monoclinic Cu27 Ge24 Pb2 Sb4 [C2/m] by ML-r²SCAN -> shear modulus 34.8 GPa
monoclinic Ni1 Rh6 Zn1 [C2/m] by ML-r²SCAN -> shear modulus 111 GPa